Estimates for ideal, clean interfaces

Calculations on TbZn(100) on top of Lu(0001) with surrogate r2SCAN+rVV10 yield an ideal work of separation (W_sep) of 2.67 J/m2.

With surrogate r2SCAN+rVV10, we obtain for triclinic HfZrO4(101) [baddeleyite (-101)] on top of CaCd2P2(10-11) an ideal work of separation (W_sep) of 1.04 J/m2.

Calculations on Fe(100) on top of SrZnO2(001) with surrogate r2SCAN+rVV10 (remark: this method failed a lab check: work of separation) yield an ideal work of separation (W_sep) of 1.93 J/m2.

Calculations on NbIr3(100) on top of Ta2C(10-10) with surrogate r2SCAN+rVV10 yield an ideal work of separation (W_sep) of 6.55 J/m2.

With surrogate r2SCAN+rVV10, we obtain for Pt3Sn(111) on NbSi2(0001) (C40 type) (remark: this method has passed no lab check, and failed one on pairs that react) a separation work of 3.78 J/m2.

Calculations on NdRhO3(001) on top of Sb2Se3(100) with surrogate r2SCAN+rVV10 yield an ideal work of separation (W_sep) of 0.87 J/m2.

Calculations on RhTe(10-10) on top of Bi(0001) with surrogate r2SCAN+rVV10 yield an ideal work of separation (W_sep) of 0.45 J/m2.

Calculations on Au(111) on ThO2(111) (fluorite type) with surrogate r2SCAN+rVV10 (remark: this method failed a lab check: a work of adhesion's change between two substrates) yield a separation work of 0.74 J/m2.

With surrogate r2SCAN+rVV10, we obtain for Ba2ZnSb2(010) on top of Bi12SiO20(100) an ideal work of separation (W_sep) of 0.97 J/m2.

With surrogate r2SCAN+rVV10, we obtain for Au(100) on top of HfSi2(021) an ideal work of separation (W_sep) of 2.71 J/m2.

With surrogate r2SCAN+rVV10, we obtain for Ca(001) on SrVO3(110) (cubic perovskite type) (remark: this method has passed no lab check, and failed one on pairs that react) a separation work of 1.78 J/m2.

Calculations on YCo5(10-10) on top of NbC(100) with surrogate r2SCAN+rVV10 yield an ideal work of separation (W_sep) of 3.32 J/m2.

Calculations on hexagonal NbN(10-10) on top of CdF2(110) with surrogate r2SCAN+rVV10 (remark: this method failed a lab check: work of separation) yield an ideal work of separation (W_sep) of 1.02 J/m2.

Calculations on CoSi(100) on top of CuScS2(11-20) with surrogate r2SCAN+rVV10 (remark: this method failed a lab check: work of separation) yield an ideal work of separation (W_sep) of 1.78 J/m2.

Calculations on BaZrO3(110) on top of AcOCl(001) with surrogate r2SCAN+rVV10 yield an ideal work of separation (W_sep) of 1.1 J/m2.

Calculations on Ce(111) on ZrO2(001) (baddeleyite structure) with surrogate r2SCAN+rVV10 (remark: this method failed a lab check: a work of adhesion's change between two substrates) yield a separation work of 2.1 J/m2.

With surrogate r2SCAN+rVV10, we obtain for MgGeAs2(100) on top of GaS(0001) an ideal work of separation (W_sep) of 0.26 J/m2.

With surrogate r2SCAN+rVV10, we obtain for Ti(0001) on top of orthorhombic BiVO4(001) (remark: this method failed a lab check: work of separation) an ideal work of separation (W_sep) of 4.24 J/m2.

Calculations on Na(111) on top of ZrTe(10-11) with surrogate r2SCAN+rVV10 yield an ideal work of separation (W_sep) of 0.83 J/m2.

With surrogate r2SCAN+rVV10, we obtain for AuSn(10-10) on top of In(101) an ideal work of separation (W_sep) of 1.11 J/m2.

With surrogate r2SCAN+rVV10, we obtain for CoCr2O4(110) on top of Nd2S3(101) an ideal work of separation (W_sep) of 1.3 J/m2.

Calculations on NbP(001) on top of Ca3BiN(100) with surrogate r2SCAN+rVV10 (remark: this method failed a lab check: work of separation) yield an ideal work of separation (W_sep) of 2.01 J/m2.

With surrogate r2SCAN+rVV10, we obtain for InOF(011) on top of CaO(100) an ideal work of separation (W_sep) of 0.98 J/m2.

Calculations on FeNi3(110) on top of NbPd3(112) with surrogate r2SCAN+rVV10 yield an ideal work of separation (W_sep) of 4.26 J/m2.